Estimates, from a fitted model

ML-estimated Debye temperature [K]:
Nd3Sb20Si6 | 221
Mo5P2.31B0.69 | 473
Fe2V4C | 494
BiSb | 154
YbRh3P2 | 317
YbGeIr2 | 208
InPd2Yb (Fm-3m, no. 225) | 199
Mo3Cl7 (Im-3m, no. 229) | 176
LaSi2Mo2Ir | 333
V1.002Ga0.0002Fe0.0029HO2 | 585
AlIn2Mg2Pd7Pr4 | 212
Cr2Tm2Ge3 (C2/m, no. 12) | 301
Sr3Ti2PbO | 243
Nb0.64Ta0.36Si2 | 621
YBaSc2O5 | 502
Bi3Ti | 143
Sc4C3 | 583
PbTaO2 | 221
Ta0.94Pd0.06 | 265
KCdBi | 144
Ge12Pt4Au | 221
Rb2Se2Sb | 142
AgPH3C2N3O4 | 256
LiFeS2 | 294
K0.41Ba0.59Fe2As2 | 276
ScSiPt | 312
Cr2V4O | 462
Nb0.9Hf0.1 | 243
PPb2I2O3 | 151
Pd2PrSi | 230
Mo2BaP2 | 341
Ca4O10Rh3 | 456